Estimates from a network trained on simulations for materials that may not exist

ML-DFT (r2SCAN) predicts that CoScZrO5 (cobalt scandium zirconium oxide) (space group #55) has a density ρ of 5.24 g cm⁻³.
ML-DFT (r2SCAN) predicts that a neutral Si monovacancy in Rh3Si (rhodium silicide) (space group #140) (Si-rich) has a Δμ_tot of 0.03 Bohr magnetons.
ML-DFT (r2SCAN) predicts that Zr18Ni3Pt9C8 (space group Cmcm) has an abs((N_↑ − N_↓)/(N_↑ + N_↓)) at E_F of 3.9 %.
ML-DFT (r2SCAN) predicts that Sn6Mo5Ni intermetallic (space group #71) has an optical reflectivity R at 650 nm of 50.8 %.
ML-r2SCAN+rVV10 predicts that PtSi2S6 (space group #146) (at 300 K) has a phonon frequency below which 90% of the heat is carried of 115 cm-1.
ML-DFT (r2SCAN) gives Ca3Ga9Hf2 intermetallic (space group #71) an optical reflectivity R at 550 nm of 55.2 %.
ML-DFT (r2SCAN) gives Al9Ga3Pt2Au4 (space group P-6m2) an ε_2 at 1 eV excluding the intraband (Drude) term of 36.7.
ML-r2SCAN+U predicts that Sc2GaCrO6 (scandium gallium chromium oxide) (space group #146) has an estimated direct gap E_g^dir of 3.51 eV.
ML-DFT (r2SCAN) predicts that C10H10N2 (space group P21) has a valence-band separation E_v1 − E_v2 of 0.001 eV.
ML-r2SCAN+rVV10 gives Cmc21 Ag5SbS4(010) on Fm-3m CaO(100) a dipole potential step across the interface of 1.04 eV.
ML-r2SCAN+U predicts that MnZnO(NbO4) (space group P-1) has an energy separation to the next conduction band of the same spin of 0.59 eV.
ML-r2SCAN+U predicts that Ag5Fe3F12 (silver iron fluoride) (space group #189) has a degree of spin polarization of the current of -71 %.